AlF3 (space group R-3c, No. 167), point defect Mg_{Al} by ML-HSE (remark: further charges may be stable) => E(0/1−) - E_VBM 1.67 eV
GaNa3Cs6Sb4 (space group P6_3/mmc, No. 194), point defect Na_{Ga} by ML-HSE (remark: further charges may be stable) => E(0/1−) - E_VBM 0.51 eV
RhBiSe (space group P2_13, No. 198), point defect N_{Se} by ML-r²SCAN with HSE06 band edges (remark: further charges may be stable) => E(0/1−) - E_VBM 0.53 eV
SnPO3F (space group P21/c), As on Sn's site by ML-HSE (remark: further charges may be stable) => E(0/1−) - E_VBM 2.97 eV
YOF (space group P4/nmm, No. 129), point defect Zr_{Y} by ML-r²SCAN with HSE06 band edges (remark: further charges may be stable) => E(0/1−) - E_VBM 5.76 eV
ZnGaON (space group Pca21), Mg on Ga's site by ML-HSE (remark: further charges may be stable) => E(0/1−) - E_VBM 0.56 eV
Na2S (space group Fm-3m), As on S's site by ML-r²SCAN with HSE06 band edges (remark: further charges may be stable) => E(0/1−) - E_VBM 2.24 eV
SiC (space group F-43m, No. 216), point defect B_{C} by ML-r²SCAN (remark: further charges may be stable) => E(0/1−) - E_VBM 0.72 eV
arsenopyrite-type RuSbS, Pr-for-Ru substitution by ML-r²SCAN+rVV10 with HSE06 band edges (remark: further charges may be stable; 4f levels left out) => E(0/1−) - E_VBM 0.62 eV
Mo3BiLiO8 (space group P3m1, No. 156), point defect In_{Bi} by ML-r²SCAN with HSE06 band edges (remark: further charges may be stable) => E(0/1−) - E_VBM 1.66 eV
GaBiTe (space group Cm, No. 8), point defect Sb_{Te} by ML-r²SCAN+rVV10 with HSE06 band edges (remark: further charges may be stable) => E(0/1−) - E_VBM 0.14 eV
Al2O3 (space group R-3c, No. 167), point defect Hf_{Al} by ML-PBE0 (remark: further charges may be stable) => E(0/1−) - E_VBM 7.98 eV
AlZnSbTe (space group R3m, No. 160), point defect Co_{Al} by ML-r²SCAN+rVV10 with HSE06 band edges (remark: further charges may be stable) => E(0/1−) - E_VBM 0.38 eV
AgAlSeS (space group Cc), Te on S's site by ML-DD-RSH-CAM (remark: further charges may be stable) => E(0/1−) - E_VBM 3.18 eV
ZrSr3O5 (space group I4/mcm, No. 140), point defect C_{O} by ML-HSE (remark: further charges may be stable) => E(0/1−) - E_VBM 2.37 eV
BaO (space group P6_3/mmc, No. 194), point defect K_{Ba} by ML-r²SCAN with HSE06 band edges (remark: further charges may be stable) => E(0/1−) - E_VBM 0.45 eV
Cu2Fe2TeSe3 (space group C2), Te vacancy by ML-DD-RSH-CAM (remark: further charges may be stable) => E(0/1−) - E_VBM 1.06 eV
Na4GeO4 (space group P-1, No. 2), point defect Cl_{O} by ML-r²SCAN with HSE06 band edges (remark: further charges may be stable) => E(0/1−) - E_VBM 3.82 eV
Zr3GeO8 (space group I-42m), O vacancy by ML-HSE (remark: further charges may be stable) => E(0/1−) - E_VBM 5.22 eV
RaPo (space group P6_3/mmc, No. 194), point defect Ge_{Ra} by ML-HSE (remark: further charges may be stable) => E(0/1−) - E_VBM 1.62 eV
Ga2GeO5 (space group Cmcm), C on O's site by ML-r²SCAN with HSE06 band edges (remark: further charges may be stable) => E(0/1−) - E_VBM 2.68 eV
YNaO2 (space group R-3m, No. 166), point defect Zn_{Y} by ML-r²SCAN with HSE06 band edges (remark: further charges may be stable) => E(0/1−) - E_VBM 1.55 eV
YKCs2As2 (space group Ibam, No. 72), point defect As_{i} by ML-HSE (remark: further charges may be stable) => E(0/1−) - E_VBM 0.89 eV
K2GdScS4 (space group P2/m), Gd vacancy by ML-HSE (remark: further charges may be stable) => E(0/1−) - E_VBM 0.87 eV